Neural-network predictions for known or invented materials.

C2H2F3KO4S [P21/c]; ML-r²SCAN+rVV10 shifted to the HSE06 gap; birefringence at 589 nm: 0.032
rhombohedral Li3GdI3Br3 [R3]; ML-r²SCAN+rVV10 shifted to the HSE06 gap; birefringence at 589 nm: 0.0134
RbAuPSe2S [C2/m]; ML-r²SCAN+rVV10 shifted to the HSE06 gap; birefringence at 589 nm: 0.28
Mn3MgBr8 [C2]; ML-r²SCAN+rVV10 shifted to the HSE06 gap; birefringence at 589 nm: 0.039
orthorhombic K3AlAs2 [Ibam]; ML-r²SCAN shifted to the HSE06 gap; birefringence at 589 nm: 0.213
orthorhombic copper(I) tetrabromoaluminate [Pna21]; ML-r²SCAN+rVV10 shifted to the HSE06 gap; birefringence at 589 nm: 0.0168
orthorhombic K9Na17Ta2Se6O36 [Amm2]; ML-r²SCAN shifted to the HSE06 gap; birefringence at 589 nm: 0.0096
monoclinic Ti(SeO3)2 [P21/c]; ML-r²SCAN shifted to the HSE06 gap; birefringence at 589 nm: 0.128
Al2Zn9FeRh3O18 [P1]; ML-r²SCAN shifted to the HSE06 gap; birefringence at 589 nm: 0.052
tetragonal AgMg2GaSe4 [I-42m]; ML-r²SCAN+rVV10 shifted to the HSE06 gap; birefringence at 589 nm: 0.048
rhombohedral SrRe2(AsO4)2 [R-3]; ML-r²SCAN+U shifted to the HSE06 gap; birefringence at 589 nm: 0.132
BeV2O4 [I41/a]; ML-r²SCAN+U shifted to the HSE06 gap; birefringence at 589 nm: 0.128
trigonal TlZnBO4 [P-3m1]; ML-r²SCAN shifted to the HSE06 gap; birefringence at 589 nm: 0.091
rhombohedral NFeO3 [R-3]; ML-r²SCAN+U shifted to the HSE06 gap; birefringence at 589 nm: 0.213
orthorhombic YAsS4 [Ibca]; ML-r²SCAN shifted to the HSE06 gap with spin–orbit coupling; birefringence at 589 nm: 0.137
monoclinic Na2In2GeS6 [Cc]; ML-r²SCAN+rVV10 shifted to the HSE06 gap; birefringence at 589 nm: 0.054
orthorhombic Bi6CoTi4O18 [Fmm2]; ML-r²SCAN+U shifted to the HSE06 gap; birefringence at 589 nm: 0.063
monoclinic RbHg5Br11 [C2/m]; ML-r²SCAN+rVV10 shifted to the HSE06 gap; birefringence at 589 nm: 0.28
monoclinic Sr4Pt2O7F2 [P21/c]; ML-r²SCAN shifted to the HSE06 gap; birefringence at 589 nm: 0.102
CsCa2IO6 [R3]; ML-r²SCAN shifted to the HSE06 gap; birefringence at 589 nm: 0.0113
monoclinic Na2LaFeTi4O12 [C2]; ML-r²SCAN+U shifted to the HSE06 gap; birefringence at 589 nm: 0.039
trigonal RbCeZnAs2 [P3m1]; ML-r²SCAN shifted to the HSE06 gap; birefringence at 589 nm: 0.35
orthorhombic Ag2RhNdF8 [Pmmm]; ML-r²SCAN shifted to the HSE06 gap; birefringence at 589 nm: 0.052
orthorhombic AcRhH4 [Cmcm]; ML-r²SCAN shifted to the HSE06 gap; birefringence at 589 nm: 1.12
Si26H26Cu2N8O8 [P-1]; ML-r²SCAN+rVV10 shifted to the HSE06 gap; birefringence at 589 nm: 0.140
Rb3KTl2F6 [P-3m1]; ML-r²SCAN shifted to the HSE06 gap; birefringence at 589 nm: 0.0094
orthorhombic Rb2MgS2 [Ibam]; ML-r²SCAN+rVV10 shifted to the HSE06 gap; birefringence at 589 nm: 0.032
Nd6O7Se2 [P2/m]; ML-r²SCAN shifted to the HSE06 gap; birefringence at 589 nm: 0.089
monoclinic cobalt(III) phosphate [Pc]; ML-r²SCAN+U shifted to the HSE06 gap; birefringence at 589 nm: 0.076
monoclinic Y2C3Se [C2/m]; ML-r²SCAN shifted to the HSE06 gap; birefringence at 589 nm: 0.78
triclinic K4V2O3(SO4)4 [P-1]; ML-r²SCAN shifted to the HSE06 gap; birefringence at 589 nm: 0.087
monoclinic Er2NiB4O10 [P21/c]; ML-r²SCAN shifted to the HSE06 gap; birefringence at 589 nm: 0.031